Estimates from a network trained on simulations for materials that may not exist (not calculations).

| compound | space group | system | method | remark | result |
|---|---|---|---|---|---|
| Rh2O3(II)-type In2O3(100) slab | - | - | an ML model of the study of adsorption in HSE06+D4 (starting from r²SCAN's structures) | - | HSE06-D4 adsorption energy of OH 1.71 eV |
| Co8La3O | No. 160 | - | ML-DFT (r2SCAN) | - | ΔEf -0.25 eV per atom |
| Ag | P63/mmc | dilute Sb solute | ML-DFT (r2SCAN) | - | enthalpy of solution from the pure element 0.20 eV |
| K3Cu3Ta2S8 | C2/c | - | ML-r²SCAN+rVV10 | - | effective mass of electrons 3.6 m_0 |
| Mn2Sr9Ba4As10(10-1) slab | No. 1 | - | ML-r²SCAN+rVV10 | - | IP 2.63 eV |
| amorphous Fe78B15Ta7 | - | - | ML-DFT (r2SCAN) | a learned potential made the glass | per-atom formation energy 0.06 eV per atom |
| LiSb2O4Cl | No. 123 | - | ML-DFT (r2SCAN) | - | effective mass of electrons 0.40 m_0 |
| film of P42/nmc HgI2(001) on Cmcm NbB(010), lattice match 3 | - | - | ML-r²SCAN+rVV10 | this method failed a lab check | interfacial work of separation 2.30 J m-2 |
| Sc4SiO8 | No. 65 | - | ML-DFT (r2SCAN) | - | optical dielectric constant 4.12 |
| BaxSr1−xTiO3 (x = 0.5)/NaTaO3 grown on La0.5Y0.5ScO3(001) | - | - | an ML model of a dielectric-dependent hybrid + SOC | this method failed a lab check | conduction band offset Ec(second layer) − Ec(first layer) 0.38 eV |
| a-SiO2/a-HfO2 interface with In–Tm oxide interlayer (cation ratio 50:50, total cation dose 10.9×10¹⁴ cm⁻²) | - | - | ML-DFT (r2SCAN) | a learned potential made the glass; this method failed a lab check; the HfO2 is largely crystalline | ΔVt -0.167 V |
| 1L-α-In2Se3 (tetrahedral In down) on a Mo(110) electrode | - | - | ML-r²SCAN+rVV10 with HSE06 band edges | this method failed a lab check | n-type Schottky barrier height 0.50 eV |